Machine-learning estimates, not calculations

Task: estimate the ML-HSE result for the (S<sub>O</sub>–Cd<sub>La</sub>) defect complex in A-type La<sub>2</sub>O<sub>3</sub>.
Answer: complex binding energy for Cd<sub>La</sub>[3-] + S<sub>O</sub>[0] → (Cd<sub>La</sub>–S<sub>O</sub>)[3-] (isolated defects minus complex) 0.97 eV

Q: What does ML-HSE give for the (Zn<sub>Al</sub>–C<sub>N</sub>) defect complex in wurtzite AlN (P6<sub>3</sub>mc, No. 186) (remark: shallow levels aren't counted)?
A: The trap level E<sub>t</sub> − E<sub>v</sub> (3+/2+) is 0.95 eV.

Task: estimate the ML-HSE result for the (Cr<sub>i</sub>–Cl<sub>i</sub>) defect complex in 4H-SiC (P6<sub>3</sub>mc, No. 186).
Answer: complex binding energy for Cl<sub>i</sub>[-] + Cr<sub>i</sub>[+] → (Cl<sub>i</sub>–Cr<sub>i</sub>)[0] (isolated defects minus complex) 1.38 eV

Task: estimate the ML-HSE result for the (K<sub>i</sub>–F<sub>O</sub>) defect complex in α-quartz GeO<sub>2</sub> (P3<sub>1</sub>21, No. 152).
Answer: complex binding energy for F<sub>O</sub>[+] + K<sub>i</sub>[+] → (F<sub>O</sub>–K<sub>i</sub>)[2+] (isolated defects minus complex) -0.46 eV

Task: estimate the ML-HSE result for F on N's site next to interstitial Li in BN (F-43m).
Answer: complex binding energy for F<sub>N</sub>[+] + Li<sub>i</sub>[+] → (F<sub>N</sub>–Li<sub>i</sub>)[2+] (isolated defects minus complex) -0.38 eV

Q: What does estimated HSE give for I interstitial migration in HfO<sub>2</sub> (P2<sub>1</sub>/c, No. 14) (monoclinic, charge state +1)?
A: The migration barrier is 1.88 eV.

Task: estimate the ML-estimated HSE result for the (Na<sub>i</sub>–Cu<sub>i</sub>) defect complex in C-type Sc<sub>2</sub>O<sub>3</sub>.
Answer: complex binding energy for E<sub>F</sub> at midgap (isolated defects minus complex) -0.03 eV

Task: estimate the ML-estimated HSE result for Ru migration by the interstitial mechanism in Al2O3 (R-3c) (corundum, charge 0).
Answer: migration barrier 2.28 eV